amorphous Ba46Hf28W26 oxide | ML-r²SCAN+rVV10 (remark: a learned potential made the glass) | tensile modulus 48 GPa
glassy Sb<sub>49</sub>Se<sub>3</sub>Si<sub>25</sub>Te<sub>23</sub> | ML-r²SCAN+rVV10 (remark: a learned potential made the glass) | tensile modulus 32 GPa
glassy Al<sub>38</sub>P<sub>11</sub>Te<sub>51</sub> | ML-r²SCAN+rVV10 (remark: a learned potential made the glass) | tensile modulus 33 GPa
amorphous Au60Si27Zr7Hf6 oxide | ML-r²SCAN+rVV10 (remark: a learned potential made the glass) | tensile modulus 61 GPa
amorphous Te75K25 oxide | ML-r²SCAN+rVV10 (remark: a learned potential made the glass) | tensile modulus 33 GPa
glassy N<sub>25</sub>Ta<sub>11</sub>W<sub>64</sub> | ML-r²SCAN (remark: a learned potential made the glass; the modulus is about 15% above a fully relaxed glass's) | tensile modulus 236 GPa
glassy Ge<sub>43</sub>S<sub>39</sub>Se<sub>11</sub>Si<sub>7</sub> | ML-r²SCAN+rVV10 (remark: a learned potential made the glass) | tensile modulus 32 GPa
amorphous In36W27Zn24Sb13 oxide | ML-r²SCAN+rVV10 (remark: a learned potential made the glass) | tensile modulus 79 GPa
glassy Si<sub>0.67</sub>N<sub>0.33</sub> (density 2.224 g/cm³) | ML-r²SCAN+rVV10 (remark: a learned potential made the glass) | tensile modulus 125 GPa
glassy Y<sub>0.44</sub>Si<sub>0.39</sub>Zr<sub>0.17</sub>O<sub>1.78</sub> | ML-r²SCAN+rVV10 (remark: a learned potential made the glass) | tensile modulus 101 GPa
amorphous Zn39P21Nb21Ge19 oxide | ML-r²SCAN+rVV10 (remark: a learned potential made the glass) | tensile modulus 68 GPa
glassy Sn<sub>0.52</sub>Al<sub>0.38</sub>Hf<sub>0.1</sub>O<sub>1.81</sub> | ML-r²SCAN+rVV10 (remark: a learned potential made the glass) | tensile modulus 147 GPa
glassy Si–C–H (13 at.% Si, 59 at.% C and 28 at.% H, density 2.372 g/cm³) | ML-r²SCAN+rVV10 (remark: a learned potential made the glass) | tensile modulus 206 GPa
amorphous Sb35Se65 | ML-r²SCAN+rVV10 (remark: a learned potential made the glass) | tensile modulus 20 GPa
glassy As<sub>34</sub>Sb<sub>23</sub>Se<sub>43</sub> | ML-r²SCAN+rVV10 (remark: a learned potential made the glass) | tensile modulus 20 GPa
amorphous Mo56Y44 oxide | ML-r²SCAN+rVV10 (remark: a learned potential made the glass) | tensile modulus 68 GPa
amorphous Al85Sb15 oxide | ML-r²SCAN+rVV10 (remark: a learned potential made the glass) | tensile modulus 157 GPa
amorphous Ca66Co19Ti15 oxide | ML-r²SCAN+rVV10 (remark: a learned potential made the glass) | tensile modulus 78 GPa
glassy SiCaO<sub>x</sub>N<sub>y</sub> (Si:Ca = 74:26, O:N = 61:39) | ML-r²SCAN+rVV10 (remark: a learned potential made the glass) | tensile modulus 112 GPa
melt-quenched amorphous Co<sub>21</sub>Fe<sub>52</sub>P<sub>27</sub> | ML-r²SCAN (remark: a learned potential made the glass; the modulus is about 15% above a fully relaxed glass's) | tensile modulus 158 GPa
glassy O<sub>9</sub>Si<sub>91</sub> (density 2.329 g/cm³) | ML-r²SCAN+rVV10 (remark: a learned potential made the glass) | tensile modulus 113 GPa
glassy As<sub>21</sub>P<sub>22</sub>S<sub>17</sub>Se<sub>40</sub> | ML-r²SCAN+rVV10 (remark: a learned potential made the glass) | tensile modulus 16 GPa
glassy Zr<sub>0.55</sub>Al<sub>0.3</sub>Hf<sub>0.15</sub>O<sub>1.85</sub> | ML-r²SCAN+rVV10 (remark: a learned potential made the glass) | tensile modulus 146 GPa
amorphous La90Si10 oxynitride with 18% N | ML-r²SCAN+rVV10 (remark: a learned potential made the glass) | tensile modulus 76 GPa